Surrogate-model predictions

## h-BN [P63/mmc], Y-on-B substitution paired with the C_N substitutional defect at nearest-neighbour distance
estimated HSE06 results
remark: shallow levels aren't counted
location of ε(0/-1) above the valence band edge: 3.01 eV

## SnO [P4/nmm], Zr migration by the interstitial mechanism, tetragonal, charge +2
estimated HSE06 results
rate-limiting migration barrier: 1.25 eV